Estimates for ideal, clean interfaces

Crystal	Functional	Remark	Work of separation [J/m²]
film of CoGa(110) (Pm-3m) on SrZn2As2(0001) (P-3m1)	ML-estimated r2SCAN+rVV10	this method failed a lab check: work of separation	1.47
film of AuSn(10-10) (P63/mmc) on CsH(100) (Fm-3m)	ML-estimated r2SCAN+rVV10	this method failed a lab check: work of separation	0.66
film of ZrSiO4(100) (I41/amd) on Nd2O2S(0001) (P-3m1)	ML-estimated r2SCAN+rVV10	-	1.37
film of CaI2(0001) (P-3m1) on ZrGeTe4(010) (Cmc21)	ML-estimated r2SCAN+rVV10	-	0.15
film of Cs(110) (Im-3m) on Cu2CdSiSe4(010) (Pmn21)	ML-estimated r2SCAN+rVV10	this method failed a lab check: work of separation	0.62
Fm-3m PaAs(100) on Pm-3m LaZn(100)	ML-estimated r2SCAN+rVV10	-	1.85
C2 Ni5Ge3(110) on P63/mmc Mg(10-11)	ML-estimated r2SCAN+rVV10	-	2.39
film of MnIr(112) (P4/mmm) on NaO(10-10) (P-62m)	ML-estimated r2SCAN+rVV10	this method failed a lab check: work of separation	2.78
film of CaBr2(010) (Pnnm) on BaCl2(100) (Pnma)	ML-estimated r2SCAN+rVV10	-	0.51
Cu(001) deposited on RuB2(210)	ML-estimated r2SCAN+rVV10	this method has passed no lab check, and failed one on pairs that react	3.24
Pt3Sn(111) deposited on ZrC(001)	ML-estimated r2SCAN+rVV10	this method has passed no lab check, and failed one on pairs that react	2.59
film of IrSi(101) (Pnma) on Y2Si2O7(110) (C2/m)	ML-estimated r2SCAN+rVV10	this method failed a lab check: work of separation	1.04
Ca(001) deposited on MoN(0001)	ML-estimated r2SCAN+rVV10	this method has passed no lab check, and failed one on pairs that react	3.02
Pm-3m TbMg(100) on P6/mmm NbAu2(10-10)	ML-estimated r2SCAN+rVV10	-	3.62
La(111) deposited on Zr-terminated CaZrO3(010)	ML-estimated r2SCAN+rVV10	this method failed a lab check: a work of adhesion's change between two substrates	1.55
film of ScB12(110) (Fm-3m) on Zr3GeO8(001) (I-42m)	ML-estimated r2SCAN+rVV10	this method failed a lab check: work of separation	2.58
film of Ru(0001) (P63/mmc) on NaN3(11-20) (R-3m)	ML-estimated r2SCAN+rVV10	this method failed a lab check: work of separation	0.69
P63/mmc Nb2GaC(0001) on P63/mmc Be(0001)	ML-estimated r2SCAN+rVV10	-	4.58
Ca(001) deposited on YTaO4(010)	ML-estimated r2SCAN+rVV10	this method failed a lab check: a work of adhesion's change between two substrates	1.05
film of YbSi2(10-11) (P6/mmm) on Sr4As2O(101) (I4/mmm)	ML-estimated r2SCAN+rVV10	this method failed a lab check: work of separation	0.9
film of Sn(110) (I41/amd) on Nb2C(201) (Pnma)	ML-estimated r2SCAN+rVV10	-	2.88
P-31m Ta2N(0001) on P63/mmc Sm(0001)	ML-estimated r2SCAN+rVV10	-	3.54
film of Co2MnGe(100) (Fm-3m) on GaAs(100) (F-43m)	ML-estimated r2SCAN+rVV10	this method failed a lab check: work of separation	3.08
film of SrSnO3(010) (Pnma) on CaSnO3(010) (Pnma)	ML-estimated r2SCAN+rVV10	-	3.12